amorphous Si77La17Y6 oxide by an ML model of a learned potential -> density ρ 3.1 g/cm³
Ag$_2$Cr$_3$NbS$_8$ (P2/m) by ML-hybrid DFT (HSE06) -> predicted energy gap 0.4 eV